crystal & symmetry & method & result \\
\hline
Mg₂RuPt₃Si₄ & P4̄m2, #115 & ML-r2SCAN & negative of the ratio of the real to the imaginary part of the permittivity at 633 nm 0.10 \\
BeSiP₂ & I4̄2d, #122 & ML-r²SCAN+rVV10 shifted to the HSE06 gap & refractive index at 589 nm 3.11 \\
Sb₂P₂Ru₂PbS₁₆ & Amm2, #38 & ML-r²SCAN+U & energy separation to the next valence band of the same spin 0.018 eV \\
Sc₂TiPd₅ & Pbam, #55 & ML-r2SCAN & universal anisotropy 1.08 \\